A fitted model's guesses for known or invented materials (not simulated directly)

| Crystal | Symmetry | System | Method | Result |
|---|---|---|---|---|
| GdY₇O₁₂ | I2₁2₁2₁ | at 300 K | ML-r²SCAN | lattice contribution to thermal conductivity in the isotopically pure limit 10.8 W/mK |
| Sc2Si7As14S38 | P-421m | at 300 K | ML-r²SCAN+rVV10 | lattice contribution to thermal conductivity in the isotopically pure limit 0.81 W/mK |
| CeMgZrBeAs₄Se₁₂ | P6₃/mcm | - | ML-r²SCAN+rVV10 | average LTC at 300 K excluding isotope scattering, from r2SCAN Boltzmann transport calculations 0.93 W/mK |
| TlPrMo₂O₈ | P4/nnc | at 300 K | ML-r²SCAN | lattice contribution to thermal conductivity in the isotopically pure limit 1.14 W/mK |
| LiMgInTeO₆ | P1 | at 300 K | ML-r²SCAN | lattice contribution to thermal conductivity in the isotopically pure limit 4.9 W/mK |
| Zn₅Te₄O | P6̄ | at 300 K | ML-r²SCAN+rVV10 | lattice contribution to thermal conductivity in the isotopically pure limit 4.0 W/mK |
| Sn₄TeSe₃ | Pmn2₁ | at 300 K | ML-r²SCAN+rVV10 | lattice contribution to thermal conductivity in the isotopically pure limit 1.12 W/mK |
| TaNbIr2Ge2 | Pm | temperature: 300 | ML-r²SCAN | average LTC at 300 K excluding isotope scattering, from r2SCAN Boltzmann transport calculations 24.7 W/mK |